A fitted model's guesses for known or invented materials (not calculations):

| Compound | Theory | Remark | Gate electrode EWF [eV] |
|---|---|---|---|
| crystalline HfZrAu$_{2}$ on top of a-Al$_{2}$O$_{3}$ | ML-r2SCAN | a learned potential made the glass; this method failed a lab check | 3.9 |
| crystalline ScN on top of a-ZrO$_{2}$ | ML-r2SCAN | a learned potential made the glass; this method failed a lab check | 4.0 |
| crystalline RhW on top of a-HfO$_{2}$ | ML-r2SCAN | a learned potential made the glass; this method failed a lab check | 4.3 |
| VIn on top of a-Al$_{2}$O$_{3}$ | ML-r2SCAN | a learned potential made the glass; this method failed a lab check | 4.1 |